Estimates, from a fitted model

compound | ML-estimated Young's modulus [GPa]
Ti₃Si₀.₂₉Ge₀.₇₁C₂: 317
TaTiV: 106
SeSb: 45.7
Au₃Eu₅: 37.3
Ti6V4In7N3: 188
VPb: 117
Al₂Pt₂Nd₃N₃: 180
TaGd₃O₇: 195
Cu0.25Co0.75: 187
Sc₀.₄Yb₁.₆Si₂O₇ (C2/m, no. 12): 194
Ti₂.₈₅Zr₀.₁₅Ga₁.₁N₁.₈: 284
Sn₆Fe₆Zr: 167
Ga₆As: 84
Zr₃Mg₂C₂N₃: 298
Na₄Te₃: 21.4
Ni₃Al₄Nb₉Sc: 201
KTmZnTe3: 35.0
PtCr₂: 267
CaYb2NiO5: 171
Pt₁₂Y₂As₇: 113
V5GaB2: 325
Yb₀.₉Ba₀.₁: 24.1
Hf₂Sc₃C₃N₂: 353
Zr₀.₇₇Nb₀.₂₃C: 440
IrAlTa: 246
CoMn5.31Fe0.69Ge6: 187
Zr₂.₅₄Ni₂Sn₀.₄₆: 144
Nb0.05V0.95C (Fm-3m): 459
Mn₃Ge₂: 159
Ta₇.₂Ti₀.₈O₀.₀₂: 176
Pt₀.₉₅Ga₀.₀₅: 164
Pd₄ErP₂: 125